Formula & Functional & Grain boundary segregation free energy [eV] \\
\hline
Ag host with Hg solute at T = 500 K & ML-r2SCAN meta-GGA & -0.14 \\
Ge in Cu at 450 K & ML-r2SCAN meta-GGA & -0.40 \\
Ta host with Cl solute at T = 750 K & ML-r2SCAN meta-GGA & -1.91 \\
Rh host with Ba solute at T = 600 K & ML-r2SCAN meta-GGA & -2.16 \\